Surrogate-model predictions

## monoclinic HfO2, Y on the Hf site paired with a Mn interstitial defect
ML-predicted DFT-HSE06 results
pairing energy (energy cost of separating the pair) for (Y_Hf–Mn_i)^{+4} from Y_Hf^{-1} + Mn_i^{+5}: 1.37 eV

## m-ZrO2, P on the Zr site paired with a Na interstitial defect
ML-predicted DFT-HSE06 results
remark: shallow levels aren't counted
E(+2/0) - E_VBM: 3.91 eV

## beta-SiC, Ag on the C site paired with F on the C site
ML-estimated DFT-HSE06 results
pairing energy (energy cost of separating the pair) for (Ag_C–F_C)^{+3} from Ag_C^{0} + F_C^{+3}: 1.43 eV